Estimates, from a fitted model

# ML-estimated bulk modulus [GPa]
DySe: 84
Ga₀.₀₉Cu₈.₉₀₆Pd₁.₀₄Sn₂.₉₆₄ (P6₃/m): 119
Ca₃EuMo₄O₁₃: 149
HoB₆ (Pm3̄m): 168
SnB₂O₅: 184
Mg₂Y(MnO₂)₄: 145
Er₂CoP₂: 109
Al₂Si₀.₉₃₅O₄.₉₆F₁.₀₄H₀.₄₀₈ (Pnma): 161
AlFeAg2: 111
Ti₆AlGeC₄: 166
Mg₀.₉₅Mn₀.₀₅I₂O₆: 25.6
Eu₂Mn₂O₇ (Fd3̄m): 205
As₂S₈Pd₃: 18.3
CaGa₂Te₄: 27.5
Nb₃Sn₀.₈₅₅In₀.₀₄₅: 162
TaCdGe: 124